# Values estimated by a neural network for real and hypothetical materials

U2SiO8·2H2O in Fddd; ML-r²SCAN; m*_DOS,h 6.5 m_e
Rb₂Li₂US₄ in C2/m; ML-r2SCAN+rVV10; m*_DOS,h 8.2 m_e
C11H16Br6O6 in P-1; ML-r2SCAN+rVV10; m*_DOS,h 8.5 m_e
Cu₂MgSnS₄ (copper magnesium tin sulfide) in P4̄2c; ML-r²SCAN; m*_DOS,h 1.89 m_e
GaAuSe₃ in C2/m; ML-r²SCAN; m*_DOS,h 1.80 m_e
Na2BeSiO4 in P21/c; ML-r²SCAN; m*_DOS,h 9.3 m_e
BiMnO(PO₄) in I4̄m2; ML-r2SCAN+U; m*_DOS,h 11.9 m_e
LiZnScTe₃ in Cmcm; ML-r²SCAN; m*_DOS,h 0.65 m_e
Rb2BaThTe6S13 in P2/m; ML-r2SCAN+rVV10; m*_DOS,h 1.44 m_e
Ba₂InPaO₆ in Fm3̄m; ML-r²SCAN; m*_DOS,h 6.8 m_e
CdBeS₂ in P4̄m2; ML-r²SCAN; m*_DOS,h 1.60 m_e
K2RbAs3P2O13 in F222; ML-r²SCAN; m*_DOS,h 13.0 m_e
NaInGa₂Cl₈ in P3̄; ML-r2SCAN+rVV10; m*_DOS,h 9.2 m_e
Mn₅Bi(AsO₄)₆ in Ibam; ML-r2SCAN+U; m*_DOS,h 5.2 m_e
HfCl5 in P-1; ML-r2SCAN+U+rVV10; m*_DOS,h 7.6 m_e
C₁₃H₁₁NSSe in P1̄; ML-r2SCAN+rVV10; m*_DOS,h 7.2 m_e
NaInW₂O₈ (sodium indium tungstate) in C2/c; ML-r²SCAN; m*_DOS,h 5.8 m_e
BaSr₃LaPr₃Cr₄O₁₆ in P1̄; ML-r2SCAN+U; m*_DOS,h 7.3 m_e
SrMoTcO₆ in P312; ML-r2SCAN+U; m*_DOS,h 6.4 m_e
Sr₇AgGa₅Se₁₅ in P31c; ML-r2SCAN+rVV10; m*_DOS,h 4.1 m_e
Ta₂MnGa₂PtO₁₁ in P2/c; ML-r2SCAN+U; m*_DOS,h 11.5 m_e
Sr₂ZnMoN₄ in P4/ncc; ML-r²SCAN; m*_DOS,h 2.45 m_e
FrMgPdF₅ in Imma; ML-r²SCAN; m*_DOS,h 3.80 m_e
Ba₄LaCrTi₄O₁₅ in Cmmm; ML-r2SCAN+U; m*_DOS,h 5.9 m_e